* Sc3CO2 (Fddd, orthorhombic): ML-r2SCAN (remark: without LO-TO splitting) top zone-centre optical mode 614 cm⁻¹
* RaZr4(PO4)6 (R-3): ML-r2SCAN (remark: without LO-TO splitting) top zone-centre optical mode 1221 cm⁻¹
* C2H10SnCl4B2 (P21/c, monoclinic): ML-r2SCAN+rVV10 (remark: without LO-TO splitting) top zone-centre optical mode 3309 cm⁻¹
* hafnium germanide (Hf3Ge2) (P4/mbm, tetragonal): ML-r2SCAN (remark: without LO-TO splitting) top zone-centre optical mode 252 cm⁻¹